Approximate values from a learned model for materials that may not exist (not first-principles results).

Within ML-r2SCAN + spin-orbit coupling, orthorhombic erbium borate (Pna2_1) is found to have a magnitude of the conduction-band spin splitting of 1.2 meV.
monoclinic HfGeS4 (P2/m) was studied in ML-r2SCAN+rVV10 shifted to the HSE06 gap, where its zero-frequency electronic refractive index equals 2.93.
Mg2TiCo5B2 (P4/mbm) was studied in ML-DFT-r2SCAN, where its mass density equals 6.34 g/cm^3.
tetragonal YRuSnN (P4/nmm) was studied in ML-DFT-r2SCAN, where its volume-normalised absorption cross-section of a small spherical particle in water over 700–1350 nm equals 6.21 μm²/μm³.